Machine-learning estimates, not calculations

[estimated r²SCAN+rVV10] CrB-type NiB (010)/tetragonal BaNb4O6 (001): work of separation = 1.97 J/m²
[estimated r²SCAN+rVV10] P-3m1 ZrS2(0001) on P21/c Ba2Bi2O5(011): work of separation = 0.4 J/m²
[estimated r²SCAN+rVV10] P-6m2 LiPd(0001) on Fm-3m K2S(111) (remark: this method failed a lab check: work of separation): work of separation = 0.46 J/m²
[estimated r²SCAN+rVV10] orthorhombic AlGaN2 (010) [wurtzite (10-10)]/zircon-type GdVO4 (110): work of separation = 1.01 J/m²
[estimated r²SCAN+rVV10] Sc (0001) on B-terminated aluminium diboride-type VB2 (0001) (remark: this method has passed no lab check, and failed one on pairs that react): work of separation = 5.77 J/m²
[estimated r²SCAN+rVV10] tetragonal Pd4Se (001)/β-W (100): work of separation = 5.34 J/m²
[estimated r²SCAN+rVV10] orthorhombic TiGe2 (111)/hexagonal Tc (0001): work of separation = 3.33 J/m²
[estimated r²SCAN+rVV10] Fm-3m Ni(111) on P4/nmm ZrS(001): work of separation = 2.05 J/m²